monoclinic BaAl2P2 in P21/m, Vac_P center, in the growth that favours it most by ML-r²SCAN with HSE06 band edges (remark: further charges may be stable) => formation energy with the Fermi level at midgap 1.27 eV
trigonal Nb5V13Au9C12 in P3m1 by ML-DFT-r2SCAN => formation energy -0.49 eV per atom
ZnAl2S4 homobilayer (parent space group 160) by ML-r²SCAN+rVV10 (remark: this method failed a lab check) => ideal work of separation 0.449 J m-2
monoclinic Nb5Ga10Fe9Ni6 in P2/m by ML-DFT-PBEsol => bulk elastic modulus 192 GPa
amorphous Si-Te-Y (35 at.% Te and 28 at.% Y, balance Si) by ML-r²SCAN+rVV10 (remark: a learned potential made the glass) => formation energy -0.60 eV per atom
Mg2Pd4GaSn in R-3m by ML-DFT-r2SCAN => bulk elastic modulus 128 GPa
orthorhombic Nb4As4IrRh3(010) surface in Fmm2 by ML-DFT-r2SCAN => γ_surf 1.74 J m-2
TlLu7Al24N32 in Cm, (110) surface by ML-DFT-r2SCAN => γ_surf 1.91 J m-2
Ni(001)/TiSi2(001) (C54 structure) interface by ML-r²SCAN+rVV10 (remark: this method failed a lab check) => work of separation W_sep 4.73 J m-2
tetragonal BaCu2Si2 in I4/mmm by ML-r²SCAN, quasi-harmonic to first order => average linear CTE at room temperature (r2SCAN) 15.7 ×10⁻⁶ K⁻¹
hexagonal CaTiGa2Au2 in P-62m by ML-DFT-r2SCAN => intrinsic resistivity at 300 K 66 μΩ cm
cubic Y3In2Al3O12 in Ia-3d by ML-r²SCAN, quasi-harmonic to first order => average linear CTE at room temperature (r2SCAN) 6.7 ×10⁻⁶ K⁻¹
amorphous SiC0.124 (ρ = 2.321 g/cm³) by ML-r²SCAN+rVV10 (remark: a learned potential made the glass) => Young's modulus E 125 GPa
PdCu3 on top of CdSe(0001) by ML-DFT-r2SCAN => interface energy per unit area 0.79 J m-2
monoclinic SiOSe in P21/c by ML-DFT-HSE06 => high-frequency relative permittivity 3.49
orthorhombic NiThNpO6 in Pbcn by ML-DFT-r2SCAN => estimated band-gap energy 1.21 eV
monoclinic scandium orthoniobate (ScNbO4) in P2/c, C_O center by ML-DFT-HSE06 (remark: further charges may be stable) => transition level ε(0/+1) measured from the VBM 3.21 eV
rhombohedral BaV(SO4)2 in R-3, vanadium vacancy (Va_V) diffusion, ion charge: 2, path: the easiest by ML-r²SCAN on a learned potential's paths => migration barrier 2.49 eV
orthorhombic gallium sesquiselenide (Ga2Se3) in Imm2, (010) surface plane by ML-DFT-r2SCAN => γ_surf 0.39 J m-2
tetragonal SrAs2 in I4122 by ML-r²SCAN and r²SCAN+rVV10 => static k value 16.3
Mg(0001)/C(111) (diamond structure) interface by ML-r²SCAN+rVV10 with HSE06 band edges => n-type barrier height 3.83 eV
Cd0.75Hg0.25Se/In0.5625Al0.4375As0.125Sb0.875 on GaSb(001) by ML-HSE06+SOC (remark: this method failed a lab check) => CBM of the second layer relative to the first layer 1.10 eV
Rb4KCu3F12 in I4/mmm by ML-DFT-r2SCAN => hole mass 0.94 m0
ZrIr3(100) on an InP(110) substrate by ML-r²SCAN+rVV10 with HSE06 band edges (remark: this method failed a lab check) => n-type barrier height 0.34 eV